Machine-learning estimates, not calculations

Task: estimate the surrogate r2SCAN+rVV10 result for Pm-3m LaCd(110) on Ibam SiS2(100) (remark: this method failed a lab check: work of separation).
Answer: work of separation per unit area 0.43 J/m^2

Task: estimate the surrogate r2SCAN+rVV10 result for CsAuCl3(001) [I4/mmm] with a PtCoO2(0001) [R-3m] overlayer (remark: this method failed a lab check: work of separation).
Answer: work of separation per unit area 0.62 J/m^2

Q: What does surrogate r2SCAN+rVV10 give for cadmium tin phosphide (110) [I-42d] with an Ag2BaSnS4(001) [I222] overlayer?
A: The work of separation per unit area is 0.47 J/m^2.

Q: What does surrogate r2SCAN+rVV10 give for Fm-3m Ir(100) on P42/mnm RuO2(110)?
A: The work of separation per unit area is 2.75 J/m^2.

Task: estimate the surrogate r2SCAN+rVV10 result for aluminum antimonide (110) [F-43m] with a hafnium oxide (110) [Fm-3m] overlayer.
Answer: work of separation per unit area 1.35 J/m^2

Task: estimate the surrogate r2SCAN+rVV10 result for Fm-3m Ni(100) on Pnma NiSi(001).
Answer: work of separation per unit area 4.31 J/m^2

Q: What does surrogate r2SCAN+rVV10 give for Pbcn CaNb2O6(010) on C2/c LuNbO4(010)?
A: The work of separation per unit area is 1.87 J/m^2.

Task: estimate the surrogate r2SCAN+rVV10 result for sodium chloride (100) [Fm-3m] with a calcium zirconate (001) [Pnma] overlayer.
Answer: work of separation per unit area 0.48 J/m^2

Q: What does surrogate r2SCAN+rVV10 give for erbium oxyselenide (0001) [P-3m1] with a RbLaO2(0001) [R-3m] overlayer?
A: The work of separation per unit area is 0.28 J/m^2.

Task: estimate the surrogate r2SCAN+rVV10 result for Fd-3m Si(111) on R-3c Cr2O3(0001).
Answer: work of separation per unit area 2.17 J/m^2

Task: estimate the surrogate r2SCAN+rVV10 result for thorium monoselenide (100) [Fm-3m] with a BaAg5(0001) [P6/mmm] overlayer.
Answer: work of separation per unit area 1.13 J/m^2

Q: What does surrogate r2SCAN+rVV10 give for P63/mmc TaS2(0001) on P-62m Pt2Ge(10-10)?
A: The work of separation per unit area is 1.26 J/m^2.

Task: estimate the surrogate r2SCAN+rVV10 result for the ruthenium(0001)/N-terminated Ti3AlN(001) interface (remark: this method has passed no lab check, and failed one on pairs that react).
Answer: interface separation energy 4.51 J/m^2

Task: estimate the surrogate r2SCAN+rVV10 result for germanium monosulfide (100) [Pnma] with a LaZn5(0001) [P6/mmm] overlayer (remark: this method failed a lab check: work of separation).
Answer: work of separation per unit area 0.9 J/m^2

Q: What does surrogate r2SCAN+rVV10 give for SrCaGe(001) [Pnma] with a magnesium(10-10) [P6_3/mmc] overlayer (remark: this method failed a lab check: work of separation)?
A: The work of separation per unit area is 0.94 J/m^2.

Task: estimate the surrogate r2SCAN+rVV10 result for C2/m Ga2O3(100) on Fm-3m PbS(100).
Answer: work of separation per unit area 0.52 J/m^2